Surrogate-model predictions

{"formula": "I41/a AgTcO4(112) on Fm-3m PbF2(111)", "xc": "ML-estimated r2SCAN+rVV10", "work per unit area to separate the interface into two free surfaces [J/m²]": 0.44}
{"formula": "Fd-3m YIr2(110) on Pnma Ir2Si(010)", "xc": "ML-estimated r2SCAN+rVV10", "work per unit area to separate the interface into two free surfaces [J/m²]": 4.65}
{"formula": "RbCaF3(110) on CaO2(001)", "xc": "ML-estimated r2SCAN+rVV10", "work per unit area to separate the interface into two free surfaces [J/m²]": 0.55}
{"formula": "R-3 Ba2BiSbO6(0001) on F-43m GaSb(110)", "xc": "ML-estimated r2SCAN+rVV10", "work per unit area to separate the interface into two free surfaces [J/m²]": 0.46}
{"formula": "ScPd3(100) on Li(100)", "xc": "ML-estimated r2SCAN+rVV10", "work per unit area to separate the interface into two free surfaces [J/m²]": 2.69}
{"formula": "SrMg(110) on TaN(10-10) [P-6m2]", "xc": "ML-estimated r2SCAN+rVV10", "work per unit area to separate the interface into two free surfaces [J/m²]": 1.95}
{"formula": "In(101) on MgAg(100)", "xc": "ML-estimated r2SCAN+rVV10", "work per unit area to separate the interface into two free surfaces [J/m²]": 1.51}
{"formula": "Fm-3m Na2Se(111) on P-3m1 MgI2(0001)", "xc": "ML-estimated r2SCAN+rVV10", "work per unit area to separate the interface into two free surfaces [J/m²]": 0.18}
{"formula": "Im-3m Fe(110) on Pm-3n Nb3Pt(100)", "xc": "ML-estimated r2SCAN+rVV10", "work per unit area to separate the interface into two free surfaces [J/m²]": 4.49}
{"formula": "Pnma TiSi(001) on F-43m GaP(110)", "xc": "ML-estimated r2SCAN+rVV10", "remark": "this method failed a lab check: work of separation", "work per unit area to separate the interface into two free surfaces [J/m²]": 1.39}
{"formula": "NiSb2(010) on La2Sn2O7(100)", "xc": "ML-estimated r2SCAN+rVV10", "remark": "this method failed a lab check: work of separation", "work per unit area to separate the interface into two free surfaces [J/m²]": 0.76}
{"formula": "Cr5B3(101) on ZnAl2Se4(100)", "xc": "ML-estimated r2SCAN+rVV10", "remark": "this method failed a lab check: work of separation", "work per unit area to separate the interface into two free surfaces [J/m²]": 1.76}
{"formula": "RuAl2(111) on GdScO3(110)", "xc": "ML-estimated r2SCAN+rVV10", "work per unit area to separate the interface into two free surfaces [J/m²]": 1.6}
{"formula": "α-W(100) on ScAl3(100)", "xc": "ML-estimated r2SCAN+rVV10", "work per unit area to separate the interface into two free surfaces [J/m²]": 4.53}
{"formula": "Fd-3m Si(100) on Pnma SnS(100)", "xc": "ML-estimated r2SCAN+rVV10", "work per unit area to separate the interface into two free surfaces [J/m²]": 0.84}
{"formula": "Co2Al9(001) on BiSe2(10-1)", "xc": "ML-estimated r2SCAN+rVV10", "remark": "this method failed a lab check: work of separation", "work per unit area to separate the interface into two free surfaces [J/m²]": 1.76}